C in Rh at 650 K by ML-DFT-r2SCAN → GB segregation free energy -0.7 eV
Fr$_{2}$Se$_{2}$ in No. 71 by ML-r²SCAN+rVV10 (remark: without LO-TO splitting) → highest phonon wavenumber at q = 0 (without LO–TO splitting) 249 cm-1